Estimates for ideal, clean interfaces

| compound | method | remark | result |
|---|---|---|---|
| rhombohedral diyttrium carbide (0001) with an orthorhombic BaAg₂ (112) overlayer | estimated r2SCAN+rVV10 | - | separation work 1.58 J m⁻² |
| C2/m Ni3Sn4(100) on P4/mmm TaRu(110) | estimated r2SCAN+rVV10 | - | separation work 3.36 J m⁻² |
| orthorhombic platinum digermanide (110) with a tetragonal iron platinum (001) overlayer | estimated r2SCAN+rVV10 | - | separation work 3.43 J m⁻² |
| V(110) on NbC(110) (rock salt structure) | estimated r2SCAN+rVV10 | this method has passed no lab check, and failed one on pairs that react | ideal work of separation (W_sep) 5.3 J m⁻² |
| Pm-3m LaZn(100) on Pbcn V2C(110) | estimated r2SCAN+rVV10 | - | separation work 3.57 J m⁻² |
| Pm-3m ZrRu(110) on Fm-3m Au(110) | estimated r2SCAN+rVV10 | - | separation work 3.37 J m⁻² |
| hexagonal ruthenium (101̄0) with a CsCl-type HoHg (111) overlayer | estimated r2SCAN+rVV10 | - | separation work 3.89 J m⁻² |
| Fm-3m Pb(111) on P-3m1 TiTe2(0001) | estimated r2SCAN+rVV10 | - | separation work 0.58 J m⁻² |
| WC-type molybdenum phosphide (0001) with a hexagonal LaCu₂ (101̄1) overlayer | estimated r2SCAN+rVV10 | - | separation work 3.32 J m⁻² |
| orthorhombic Bi₂GeO₅ (100) with a hexagonal cobalt (101̄0) overlayer | estimated r2SCAN+rVV10 | this method failed a lab check: work of separation | separation work 1.86 J m⁻² |
| tetragonal yttrium phosphate (100) with a hexagonal InGaO₃ (101̄0) overlayer | estimated r2SCAN+rVV10 | - | separation work 1.1 J m⁻² |
| Pm-3m TbHg(110) on Immm Na2PtO2(001) | estimated r2SCAN+rVV10 | this method failed a lab check: work of separation | separation work 1.26 J m⁻² |
| orthorhombic Pd₂B (110) with a NaCl-type lanthanum bismuthide (100) overlayer | estimated r2SCAN+rVV10 | - | separation work 1.68 J m⁻² |
| cubic silicon (111) with a hexagonal technetium (101̄0) overlayer | estimated r2SCAN+rVV10 | this method failed a lab check: work of separation | separation work 3.83 J m⁻² |
| rhombohedral CaGa₂As₂ (101̄4) with a trigonal Ho₂O₂Se (011̄1) overlayer | estimated r2SCAN+rVV10 | - | separation work 0.74 J m⁻² |
| hexagonal Zr₃Al₃C₅ (0001) with a hexagonal Zr₅Al₃C (101̄0) overlayer | estimated r2SCAN+rVV10 | - | separation work 2.55 J m⁻² |
| rock salt-structured tantalum carbide (001) covered by strontium (111) | estimated r2SCAN+rVV10 | this method has passed no lab check, and failed one on pairs that react | ideal work of separation (W_sep) 1.45 J m⁻² |
| cubic zinc diselenide (100) with a tetragonal PaAs₂ (001) overlayer | estimated r2SCAN+rVV10 | this method failed a lab check: work of separation | separation work 0.78 J m⁻² |
| Ti-terminated 312 MAX-structured titanium silicon carbide (0001) covered by sodium (110) | estimated r2SCAN+rVV10 | this method has passed no lab check, and failed one on pairs that react | ideal work of separation (W_sep) 1.29 J m⁻² |
| hexagonal Nb₂AlC (0001) with a tetragonal Nb₄O₅ (100) overlayer | estimated r2SCAN+rVV10 | - | separation work 3.82 J m⁻² |
| tetragonal zirconia (001) with a trigonal Li₂CeP₂ (0001) overlayer | estimated r2SCAN+rVV10 | - | separation work 0.85 J m⁻² |
| orthorhombic tantalum(V) nitride (110) with a hexagonal zinc (0001) overlayer | estimated r2SCAN+rVV10 | this method failed a lab check: work of separation | separation work 0.88 J m⁻² |
| Fm-3m Al(100) on P63/mmc Ru2B3(10-12) | estimated r2SCAN+rVV10 | - | separation work 3.82 J m⁻² |
| cubic lanthanum antimonide (100) with a hexagonal hafnium (0001) overlayer | estimated r2SCAN+rVV10 | - | separation work 1.99 J m⁻² |
| orthorhombic Ag₂BaSnS₄ (001) with a CsCl-type SmRh (100) overlayer | estimated r2SCAN+rVV10 | this method failed a lab check: work of separation | separation work 2.48 J m⁻² |
| tetragonal Pt₃Ge (112) with an α-MoB (001) overlayer | estimated r2SCAN+rVV10 | - | separation work 3.65 J m⁻² |
| tetragonal praseodymium oxytelluride (101) with a L10 platinum manganese (110) overlayer | estimated r2SCAN+rVV10 | this method failed a lab check: work of separation | separation work 1.2 J m⁻² |
| Pca21 ZrO2(100) on Fm-3m PbSe(110) | estimated r2SCAN+rVV10 | - | separation work 0.55 J m⁻² |
| P63/mcm Zr5Si3(10-10) on Pnma LaGaO3(001) | estimated r2SCAN+rVV10 | this method failed a lab check: work of separation | separation work 2.95 J m⁻² |
| tetragonal CuBSe₂ (101) with a monoclinic cobalt monogermanide (110) overlayer | estimated r2SCAN+rVV10 | this method failed a lab check: work of separation | separation work 1.78 J m⁻² |
| α-W (110) with a fluorite-type PtIn₂ (111) overlayer | estimated r2SCAN+rVV10 | - | separation work 2.79 J m⁻² |
| B2 VTc (110) with a trigonal Zr₅Te₆ (101̄1) overlayer | estimated r2SCAN+rVV10 | - | separation work 2.15 J m⁻² |